| Formula | Space group | Case | Theory | Remark | Result |
|---|---|---|---|---|---|
| hydrogen in silver at 600 K | - | - | ML-r2SCAN meta-GGA | - | free energy of segregation to grain boundaries 0.00 eV |
| monoclinic Sc2Na2TeS6 | C2/m, no. 12 | (11-1) facet, from the bulk band edges | ML-HSE06 hybrid DFT | - | ionization potential 5.69 eV |
| Ga(010) on N-ended Ta2N(11−21) (ε-Fe2N structure) | - | - | ML-r2SCAN+rVV10 | this method failed a lab check | work of separation 1.77 J/m² |
| PtTe contact to single-layer h-BN | - | - | ML-r2SCAN+rVV10 with HSE06 band edges | this method failed a lab check | electron barrier 3.58 eV |
| SiGe (93.75% Ge)–SiSn (3.125% Sn) heterointerface on a (001) GaAs substrate | - | - | ML-HSE06+SOC | this method failed a lab check | hole barrier from the first layer into the second 0.51 eV |
| orthorhombic InCu5La12 | Immm, no. 71 | (010) facet | ML-r2SCAN meta-GGA | - | surface energy 0.83 J/m² |
| amorphous Ti0.39Te0.37Ta0.24O2.12 | - | - | ML-r2SCAN+rVV10 | a learned potential made the glass | Young's modulus 75 GPa |
| Ni3Ba/a-HfO2 stack | - | - | ML-r2SCAN meta-GGA | a learned potential made the glass | unrelaxed work of separation 1.91 J/m² |
| ZnCdSe (50% Zn)–AlGaSb (6.25% Al) heterointerface on a (001) GaAs substrate | - | - | ML-HSE06+SOC | this method failed a lab check | electron barrier from the first layer into the second 0.47 eV |
| tetragonal Ga4YSr3 | P4/mmm, no. 123 | - | ML-r2SCAN meta-GGA | - | formation energy -0.42 eV per atom |
| monoclinic LaSb3Se6 | P21/m, no. 11 | (100) facet | ML-r2SCAN meta-GGA | - | surface energy 0.15 J/m² |
| RbSiNbS5 | C2 | - | ML-r2SCAN+rVV10 | - | mean electron effective mass 1.05 electron masses |
| Pm-3m TiIr3(100) on Im-3m Ta(110) | - | - | ML-r2SCAN+rVV10 | this method failed a lab check | work of separation 6.52 J/m² |
| a-Zr0.7Mg0.3O1.7/GaN | - | - | ML-r2SCAN with hybrid band edges | a learned potential made the glass; this method failed a lab check | electron barrier 1.51 eV |
| AlAs–GeSn (12.5% Sn) heterointerface on a (001) Si0.75Ge0.25 substrate | - | - | ML-HSE06+SOC | this method failed a lab check | hole barrier from the first layer into the second -1.49 eV |
| hexagonal Ta3ScO6 | P63/mcm, no. 193 | - | ML-HSE06 hybrid DFT | - | static dielectric constant 13.1 |
| Fm-3m CaS(100) on R-3 CaPdF6(01-12) | - | - | ML-r2SCAN+rVV10 with HSE06 band edges | - | valence offset (film less substrate) 3.17 eV |
| amorphous Ge0.3Si0.09Te0.25Se0.36 | - | - | an ML model of a learned potential | - | density 4.47 g/cm³ |
| amorphous yttrium silicon aluminum oxynitride (Si/(Y+Si+Al) = 0.39, Al/(Y+Si+Al) = 0.17, N/(N+O) = 0.22) | - | - | ML-r2SCAN meta-GGA | a learned potential made the glass | formation energy -2.91 eV/atom |
| monoclinic La2O6S | C2/c, no. 15 | - | ML-r2SCAN meta-GGA | without LO-TO splitting | highest zone-center phonon frequency 1172 cm⁻¹ |
| amorphous Ga0.12As0.09Te0.27S0.52 | - | - | ML-r2SCAN+D3 | a learned potential made the glass | formation energy -0.17 eV/atom |
| Ti-terminated 211 MAX-type Ti2SnC (0001) covered by Al (111) | - | - | ML-r2SCAN+rVV10 | this method failed a lab check | work of separation 3.79 J/m² |
| tetragonal LaBa2O4 | I4/mmm, no. 139 | (101) facet | ML-r2SCAN meta-GGA | - | surface energy 0.55 J/m² |
| monoclinic Fe2SeS3 | Pm, no. 6 | - | ML-r2SCAN+rVV10 | without LO-TO splitting | highest zone-center phonon frequency 436 cm⁻¹ |
| cubic BaO (100) on top of orthorhombic ZrO2 (110) | - | - | ML-r2SCAN+rVV10 | this method failed a lab check | work of separation 1.57 J/m² |
| tetragonal Nb5SiB2 | I4/mcm, no. 140 | neutral vacant Nb site (Va_Nb), μ_Nb at the Nb-rich limit | ML-r2SCAN meta-GGA | - | formation energy 3.96 eV |
| amorphous As0.38Te0.38Se0.11S0.13 | - | - | ML-HSE06 hybrid DFT | a learned potential made the glass | predicted gap without tail states 1.63 eV |
| Pd3Pb/GaP (110) stack | - | - | ML-r2SCAN meta-GGA | - | interface energy 0.35 J/m² |
| monoclinic Ga3S2Se2 | C2/m, no. 12 | (10-1) facet | ML-r2SCAN+rVV10 | - | work function 4.82 eV |
| molybdenum disilicide-type WSi2 (110) covered by Cu3Au (111) | - | - | ML-r2SCAN+rVV10 | this method failed a lab check | work of separation 3.08 J/m² |
| PbSn0.25Ti0.75O3/LaAl0.5Y0.5O3 on SrTiO3(001) | - | - | an ML model of a dielectric-dependent hybrid+SOC | this method failed a lab check | hole barrier from the first layer into the second 1.13 eV |
| tetragonal AlMn3 | P4/mmm, no. 123 | (111) facet | ML-r2SCAN meta-GGA | - | surface energy 1.69 J/m² |